Machine-learning estimates, not calculations

When the complex formed by substitutional C on the As site and substitutional Mo on the Ga site in zinc-blende GaAs is calculated with ML-HSE (remark: shallow levels aren't counted), the charge-state transition level (+/0) referenced to the VBM is 0.46 eV.

We ran ML-HSE on the complex formed by substitutional As on the Hf site and the O self-interstitial in monoclinic HfO2 (remark: shallow levels aren't counted) and found that its charge-state transition level (3−/5−) referenced to the VBM is 5.32 eV.

We ran ML-HSE on the complex formed by substitutional vanadium on the Ge site and substitutional W on the Ge site in zinc-blende SiGe (alloy with ordered site occupancy) (remark: shallow levels aren't counted) and found that its charge-state transition level (0/−) referenced to the VBM is 1.03 eV.

When the complex formed by substitutional Ba on the Al site and substitutional Sn on the Al site in corundum (Al2O3) is calculated with surrogate HSE (remark: shallow levels aren't counted), the charge-state transition level (2+/+) referenced to the VBM is 0.84 eV.

We ran estimated HSE on the complex formed by a Cr interstitial defect and a H interstitial defect in Ge-I (remark: shallow levels aren't counted) and found that its charge-state transition level (+/0) referenced to the VBM is 0.43 eV.

We ran estimated HSE on the complex formed by substitutional In on the B site and a C interstitial defect in BN (F-43m, No. 216) (remark: shallow levels aren't counted) and found that its charge-state transition level (+/0) referenced to the VBM is 2.31 eV.

When the complex formed by a substitutional S atom and a substitutional Sb atom in diamond (C) is calculated with surrogate HSE (remark: shallow levels aren't counted), the charge-state transition level (0/−) referenced to the VBM is 4.65 eV.

When the complex formed by a Ga-on-O antisite defect and substitutional Ta on the Ga site in β-Ga2O3 (C2/m, No. 12) is calculated with surrogate HSE (remark: shallow levels aren't counted), the charge-state transition level (7+/5+) referenced to the VBM is 1.05 eV.